| compound | method | remark | result |
|---|---|---|---|
| amorphous Sb$_{0.57}$In$_{0.28}$Ge$_{0.15}$ | ML-r2SCAN+rVV10 | a learned potential made the glass | density 6.3 g/cm^3 |
| Pm$\bar{3}$m SmRh(110)/P6$_{3}$/mmc WSe$_{2}$(0001) interface | ML-r2SCAN+rVV10 with HSE06 band edges | this method failed a lab check; 4f levels left out | electron barrier height 0.4 eV |
| amorphous As70Ta30 oxynitride with 23% N | ML-DFT (r2SCAN) | a learned potential made the glass | predicted gap with tail states 2.5 eV |
| 4H-SiC covered by a-Ge$_{0.9}$Hf$_{0.1}$O$_{2}$ | ML-r2SCAN with hybrid band edges | a learned potential made the glass; this method failed a lab check | electron barrier height 0.2 eV |